Approximate values from a learned model (not calculations).

We ran ML-r2SCAN+rVV10 on C13H18BrNO2S [P-1] and found that its predicted band gap is 4.01 eV.
We ran ML-DFT-r2SCAN on a KTi6Sb3Te23(001) slab [Pm] and found that its WF is 4.37 eV.
When Fm-3m GeTe(110) on R3c BiFeO3(11-20), fit 2 is calculated with ML-r2SCAN+rVV10 with HSE06 band edges, the valence band discontinuity ΔEv (positive if higher in GeTe) is 2.70 eV.
When NiMn5O12 [C2/m] is calculated with ML-r2SCAN+U and HSE06, the static εr is 13.7.